ML-r²SCAN+rVV10 and r²SCAN gives InMg2AgSe4 (space group I-42m) a maximum TSM electromechanical coupling k² of 3.2 %.